These calculated values have been blurred a little, so none is exact.

Method: approximate PBE0; property: E_bind for Be_Ga⁻¹ + Mg_Ga⁻¹ -> (Be_Ga–Mg_Ga)⁻² (positive means attraction); structure: a Mg–Be defect pair (Mg_Ga–Be_Ga) in monoclinic Ga2O3; value: -0.35 eV.
The transition level ε(+1/0) measured from the VBM that approximate PBE0 assigns to a Mg–Hf defect pair (Mg_Al–Hf_Al) in α-Al2O3 (R-3c) is about 0.46 eV.
Within approximate PBE0, the transition level ε(0/-1) measured from the VBM for a H–vacancy defect pair (H_i–V_Zn) in wurtzite ZnO (P63mc) comes to about 1.13 eV.
Approximate r2SCAN+rVV10 predicts the ideal work of separation (W_sep) for AlInP2 (112) (P-4m2) [zincblende (110)] covered by LaBi (100) (Fm-3m) (remark: this method failed a lab check: work of separation) to be about 0.96 J m⁻².
Note on Si at the La position (Si_La) in hexagonal La2O3: transition level ε(+1/-1) measured from the VBM with approximate HSE is 4.6 eV.
